Crystal & Functional & Remark & Electron barrier [eV] \\
\hline
P21/m Ir4Si5(100) on I-42m Cu2ZnSiTe4(001) & ML-r2SCAN+rVV10 with HSE06 band edges & this method failed a lab check & 0.33 \\
P63/mmc Ta4AlC3(0001) on P4/nmm LaSF(101), fit 3 & ML-r2SCAN+rVV10 with HSE06 band edges & this method failed a lab check & -0.10 \\
P63/mmc MnBi(10-10) on I4/mmm CsAuCl3(001) & ML-r2SCAN+rVV10 with HSE06 band edges & this method failed a lab check & 0.15 \\
Mg2PN3(100) [Cmc21] contacted by Zr(0001) [P63/mmc] & ML-r2SCAN+rVV10 with HSE06 band edges & this method failed a lab check & 2.40 \\
Fm-3m LuS(100) on Pnma YCuS2(100) & ML-r2SCAN+rVV10 with HSE06 band edges & this method failed a lab check & 0.35 \\
LaAlO3(01-12) [R-3c] contacted by W(111) [Pm-3n] & ML-r2SCAN+rVV10 with HSE06 band edges & this method failed a lab check & 1.99 \\
InSe(0001) [R3m] contacted by ErMg(111) [Pm-3m] & ML-r2SCAN+rVV10 with HSE06 band edges & this method failed a lab check; 4f levels left out & 0.81 \\
Lu2O3(110) [Ia-3] contacted by In(110) [I4/mmm] & ML-r2SCAN+rVV10 with HSE06 band edges & this method failed a lab check & 1.94 \\